Surrogate-model predictions

* Si-I, vanadium interstitial next to substitutional Se: ML-predicted HSE06 binding energy of the complex (neutral pair from neutral constituents, energy cost of separating the pair) 1.23 eV
* zinc-blende GaAs (space group F-43m), Cd on Ga's site next to Ga on As's site: ML-HSE06 binding energy of the complex ((Cd_Ga–Ga_As)^{•} from Cd_Ga′ + Ga_As^{•} + h⁺, energy cost of separating the pair) 0.89 eV
* C (space group Fd-3m), Co-As pair (Co_i–As_C): ML-predicted HSE06 binding energy of the complex (neutral pair from neutral constituents, energy cost of separating the pair) 2.36 eV
* 4H-SiC, Si vacancy next to a vanadium-for-C substitution: ML-HSE06 binding energy of the complex ((vanadium_C–V_Si)′ from vanadium_C^{×} + V_Si′, energy cost of separating the pair) 4.73 eV
* wurtzite GaN (space group P63mc), Be-Be pair (Be_i–Be_i): ML-HSE06 binding energy of the complex (neutral pair from neutral constituents, energy cost of separating the pair) -0.05 eV
* baddeleyite (ZrO2), Na-Y pair (Na_i–Y_Zr): ML-estimated HSE06 binding energy of the complex (Fermi level at the host's own trapped hole's level, energy cost of separating the pair) 0.04 eV
* anatase (TiO2), Nb-B pair (Nb_Ti–B_Ti): ML-HSE06 binding energy of the complex ((B_Ti–Nb_Ti)^{•} from B_Ti^{×} + Nb_Ti^{•}, energy cost of separating the pair) 0.15 eV
* low quartz (SiO2), Fe-F pair (Fe_i–F_O): estimated HSE06 binding energy of the complex ((F_O–Fe_i)^{••} from F_O^{•} + Fe_i^{•}, energy cost of separating the pair) -1.11 eV
* β-Ga2O3 (space group C2/m), C-As pair (C_O–As_O): estimated HSE06 binding energy of the complex ((As_O–C_O)′ from As_O′ + C_O^{×}, energy cost of separating the pair) 1.56 eV
* sapphire (Al2O3), Cr-vacancy pair (Cr_i–V_Al): ML-HSE06 binding energy of the complex ((V_Al–Cr_i)^{•••} from V_Al^{×} + Cr_i^{•••}, energy cost of separating the pair) 3.16 eV
* zinc-blende InP, As-Ag pair (As_In–Ag_In): ML-estimated HSE06 binding energy of the complex ((Ag_In–As_In)^{•} from Ag_In′ + As_In^{••}, energy cost of separating the pair) 0.8 eV
* sinoite (Si2N2O), Fe-F pair (Fe_Si–F_O): surrogate HSE06 binding energy of the complex ((F_O–Fe_Si)′′′ from F_O′ + Fe_Si′′, energy cost of separating the pair) -0.43 eV
* o-HfO2 (space group Pca21), Ni-F pair (Ni_i–F_O): ML-predicted HSE06 binding energy of the complex (Fermi energy at mid-gap, energy cost of separating the pair) -0.05 eV
* zinc-blende Si0.5Ge0.5, Li-Se pair (Li_i–Se_Si), an ordered alloy: ML-HSE06 binding energy of the complex ((Se_Si–Li_i)′ from Se_Si^{×} + Li_i^{•} + 2 e⁻, energy cost of separating the pair) 0.48 eV
* wurtzite ZnO (space group P63mc), Zn-Sn pair (Zn_i–Sn_Zn): ML-HSE06 binding energy of the complex ((Sn_Zn–Zn_i)^{••} from Sn_Zn^{•} + Zn_i^{••} + e⁻, energy cost of separating the pair) 0.05 eV
* c-In2O3, vacancy-La pair (V_In–La_In): surrogate HSE06 binding energy of the complex (neutral pair from neutral constituents, energy cost of separating the pair) 0.84 eV
* 2H-WSe2, Si-P pair (Si_Se–P_Se): estimated HSE06 binding energy of the complex ((P_Se–Si_Se)^{×} from P_Se^{×} + Si_Se^{×}, energy cost of separating the pair) 0.51 eV
* InGaZnO4 (space group P2/m), Al on Zn's site next to Y on Ga's site, an ordered alloy: ML-predicted HSE06 binding energy of the complex ((Al_Zn–Y_Ga)^{•} from Al_Zn^{•} + Y_Ga^{×}, energy cost of separating the pair) 0.07 eV
* 2H-WS2, Te-N pair (Te_S–N_S): estimated HSE06 binding energy of the complex (Fermi energy at the valence band edge, energy cost of separating the pair) 0.18 eV
* rock-salt MgO, H-Cr pair (H_i–Cr_i): ML-predicted HSE06 binding energy of the complex ((Cr_i–H_i)^{••} from Cr_i^{•} + H_i^{•}, energy cost of separating the pair) -0.04 eV
* ordered Hf0.5Zr0.5O2 (space group Pc), Y-Cu pair (Y_Zr–Cu_Zr), an ordered alloy: ML-estimated HSE06 binding energy of the complex ((Cu_Zr–Y_Zr)′′′′ from Cu_Zr′′′ + Y_Zr′, energy cost of separating the pair) -0.27 eV
* diamond-cubic Ge (space group Fd-3m), Te on Ge's site next to interstitial N: ML-predicted HSE06 binding energy of the complex ((Te_Ge–N_i)^{•} from Te_Ge^{••} + N_i′, energy cost of separating the pair) 1.09 eV
* argutite (GeO2), vacancy-Ti pair (V_Ge–Ti_Ge): surrogate HSE06 binding energy of the complex ((Ti_Ge–V_Ge)^{•} from Ti_Ge^{×} + V_Ge^{×} + h⁺, energy cost of separating the pair) 0.38 eV
* 2H-MoS2 (space group P63/mmc), Fe on Mo's site next to In on Mo's site: ML-estimated HSE06 binding energy of the complex (Fermi energy at the valence band edge, energy cost of separating the pair) -0.06 eV
* ZrSiO4 (space group I41/amd), Al on Zr's site next to Cl on O's site: ML-estimated HSE06 binding energy of the complex ((Al_Zr–Cl_O)′′ from Al_Zr′ + Cl_O′, energy cost of separating the pair) 0.5 eV
* antiferrodistortive TiSrO3, Ni-In pair (Ni_i–In_Ti): estimated HSE06 binding energy of the complex ((In_Ti–Ni_i)^{×} from In_Ti′ + Ni_i^{•}, energy cost of separating the pair) 0.07 eV
* alpha-BeO, Cu-Y pair (Cu_i–Y_Be): surrogate HSE06 binding energy of the complex ((Y_Be–Cu_i)^{×} from Y_Be^{•} + Cu_i′, energy cost of separating the pair) 2.23 eV
* zinc-blende BAs, Li-Si pair (Li_i–Si_As): surrogate HSE06 binding energy of the complex (Fermi energy at the conduction band edge, energy cost of separating the pair) 0.65 eV
* C-type Sc2O3, Se-N pair (Se_O–N_O): surrogate HSE06 binding energy of the complex ((N_O–Se_O)^{•} from N_O^{•} + Se_O^{×}, energy cost of separating the pair) 1.37 eV
* 2H-AlN, vacancy-Sr pair (V_N–Sr_Al): ML-HSE06 binding energy of the complex ((Sr_Al–V_N)^{••} from Sr_Al^{×} + V_N^{••}, energy cost of separating the pair) 3.65 eV
* Cu2O (space group Pn-3m), Sr-C pair (Sr_Cu–C_Cu): ML-estimated HSE06 binding energy of the complex (neutral pair from neutral constituents, energy cost of separating the pair) 1.81 eV
* cubic Y2O3 (space group Ia-3), Fe on Y's site next to Mg on Y's site: estimated HSE06 binding energy of the complex (neutral pair from neutral constituents, energy cost of separating the pair) 0.63 eV